1. Nb6SnTe in Pm-3, No. 200: ML-r²SCAN (remark: without LO-TO splitting) highest zone-center phonon frequency 249 cm-1